ML-r2SCAN predicts that LiTa2N3 [P6_3/mcm, hexagonal] has a compression modulus of 254 GPa.

ML-r2SCAN predicts that Na6Sc3GaN4 [Pm-3m, cubic] has a compression modulus of 46.2 GPa.